Estimates, from a fitted model

Columns: ML-estimated melting temperature T_m [K]; ML-estimated formation enthalpy [eV/atom]
YS4: 1093, -1.3
Al2CdS3Cl: 1127, -1.3
CaHg3: 873, -0.43
europium(III) bromide: 879, -2.0
ordered PbI1.5Br0.5Cl: 596, -0.73
VIrSi: 2064, -0.69
Li7Al2: 629, -0.11
Cu3C (Pm-3m): 1238, 0.36